Formula; Space group; Theory; Result
Sc2TiO5; Cmcm; ML-r2SCAN meta-GGA; modulus of hydrostatic compression 173 GPa
CaTbAgS3; C2/m; ML-r2SCAN+rVV10; vib. free energy (50 K) 30.1 meV/atom
AgGa3P2Te2; P63mc; ML-r2SCAN+rVV10 and r2SCAN; effective LO phonon energy ħω_LO 31.1 meV
C18Cl28CrN14O2S2; P-1; ML-r2SCAN+rVV10; ΔE to next VB (same spin) 0.063 eV
Ca2TmNbO6; Imm2; ML-r2SCAN meta-GGA; conduction-band polaron binding energy 304 meV
Ti8Se9; P63mc; ML-r2SCAN+rVV10; zero-point vibrational energy (ZPVE) 35.3 meV/atom
Zr4Zn2C; Fd-3m; ML-r2SCAN meta-GGA; elastic stiffness C11 217 GPa
Ti2Fe3Si4; Cmce; ML-r2SCAN meta-GGA; ħω_p (max) 2.53 eV
MgMn2Al; Fm-3m; ML-r2SCAN meta-GGA; largest atomic magnetic moment 3.83 μ_B
Ir2Al5; P63/mmc; ML-r2SCAN meta-GGA; E_form (SOC) -0.82 eV per atom
RuNb2O6; P212121; ML-r2SCAN meta-GGA; electron DOS mass mde 5.7 m_0
Pt4W; P4/mbm; ML-r2SCAN meta-GGA; density of states at the Fermi level 0.85 per eV per atom